Machine-learning estimates, not calculations

We ran ML-predicted r2SCAN+rVV10 on PtCoO2(01−12) with a Li(110) overlayer (remark: this method has passed no lab check, and failed one on pairs that react) and found that its W_sep is 2.65 J/m².

When PaN(100) on Ti3B4(001) is calculated with ML-predicted r2SCAN+rVV10, the W_sep is 1.94 J/m².

We ran ML-predicted r2SCAN+rVV10 on MgAu(110) on MoP(10-10) and found that its W_sep is 2.08 J/m².

When Zr5Si3(10-10) on BP(110) is calculated with ML-predicted r2SCAN+rVV10 (remark: this method failed a lab check: work of separation), the W_sep is 3.59 J/m².

When Fm-3m HoN(100) on P-3m1 La2O2S(0001) is calculated with ML-predicted r2SCAN+rVV10, the W_sep is 1.01 J/m².

We ran ML-predicted r2SCAN+rVV10 on PdTe(10-10) on HfN(100) and found that its W_sep is 1.49 J/m².

We ran ML-predicted r2SCAN+rVV10 on BiTi8O7(010) on LaSe(100) and found that its W_sep is 1.55 J/m².

We ran ML-predicted r2SCAN+rVV10 on YCu5(0001) on MnTiO3(01-12) (remark: this method failed a lab check: work of separation) and found that its W_sep is 1.8 J/m².

We ran ML-predicted r2SCAN+rVV10 on Sn(110) on NiSi(111) and found that its W_sep is 2.22 J/m².

We ran ML-predicted r2SCAN+rVV10 on Cmcm ScSi(001) on I4/mmm In(101) and found that its W_sep is 1.4 J/m².

We ran ML-predicted r2SCAN+rVV10 on SrWO4(101) on CdAs2O6(10-10) and found that its W_sep is 0.64 J/m².

When Pt3Si(10-1) on Rh(100) is calculated with ML-predicted r2SCAN+rVV10, the W_sep is 3.91 J/m².

We ran ML-predicted r2SCAN+rVV10 on Nb3Ge(111) on Sb2Te2Se(0001) (remark: this method failed a lab check: work of separation) and found that its W_sep is 2.38 J/m².

We ran ML-predicted r2SCAN+rVV10 on RuSb2(010) on cubic HfO2(111) and found that its W_sep is 0.45 J/m².

When Mo2N(001) on tetragonal PbTiO3(210) is calculated with ML-predicted r2SCAN+rVV10 (remark: this method failed a lab check: work of separation), the W_sep is 2.22 J/m².

When Ti2GaN(0001) on CaWO4(101) is calculated with ML-predicted r2SCAN+rVV10 (remark: this method failed a lab check: work of separation), the W_sep is 1.55 J/m².